Machine-learning estimates, not calculations

formula, symmetry, case, functional, remark, result
β-Si3N4, P63/m, complex of magnesium substituting for silicon and zirconium substituting for silicon (Mg_{Si}–Zr_{Si}), surrogate HSE06, -, binding energy (energy cost of separating the pair) for (Mg_{Si}-Zr_{Si})^{1-} formed from Mg_{Si}^{1-} + Zr_{Si}^{0} 0.17 eV
Ga1 N1, -, complex of a cobalt interstitial defect and a hydrogen interstitial defect (Co_{i}–H_{i}), surrogate HSE06, -, binding energy (energy cost of separating the pair) for Fermi level in the middle of the gap -0.02 eV
beta-Ga2O3, -, complex of phosphorus substituting for gallium and phosphorus substituting for oxygen (P_{Ga}–P_{O}), ML-predicted HSE06, -, binding energy (energy cost of separating the pair) for neutral pair from neutral constituents 2.44 eV
monoclinic HfO2, P21/c, S on O's site next to Y on Hf's site, ML-estimated HSE06, shallow levels aren't counted, transition level (1-/1+) above Ev 2.29 eV
Mg1 O1, -, complex of gallium substituting for magnesium and germanium substituting for magnesium (Ga_{Mg}–Ge_{Mg}), ML-HSE06, -, binding energy (energy cost of separating the pair) for neutral pair from neutral constituents 0.55 eV
rutile SnO2, -, complex of calcium substituting for tin and indium substituting for tin (Ca_{Sn}–In_{Sn}), ML-predicted HSE06, -, binding energy (energy cost of separating the pair) for (Ca_{Sn}-In_{Sn})^{0} formed from Ca_{Sn}^{0} + In_{Sn}^{0} 0.95 eV
c-In2O3, -, complex of aluminum substituting for indium and a potassium interstitial defect (Al_{In}–K_{i}), ML-HSE06, -, binding energy (energy cost of separating the pair) for Fermi level at the conduction band minimum 0.27 eV
4H-SiC, -, "manganese interstitial migration, 1+ charge state", ML-predicted r2SCAN, -, migration barrier 3.37 eV
Se1 Zn1, -, "germanium interstitial migration, 1+ charge state", estimated r2SCAN, -, migration barrier 0.64 eV
Al1 As1, -, complex of an arsenic vacancy and a fluorine interstitial defect (V_{As}–F_{i}), estimated HSE06, shallow levels aren't counted, transition level (0/2+) above Ev 0.67 eV
diamond cubic Si, Fd-3m, "N on Si's site next to interstitial vanadium (V, which isn't a vacancy)", ML-predicted HSE06, shallow levels aren't counted, donor level (0/1+) above Ev 0.54 eV
sinoite (Si2N2O), -, complex of indium substituting for silicon and a silicon vacancy (In_{Si}–V_{Si}), ML-predicted HSE06, -, binding energy (energy cost of separating the pair) for (In_{Si}-V_{Si})^{1+} formed from In_{Si}^{0} + V_{Si}^{1+} 1.74 eV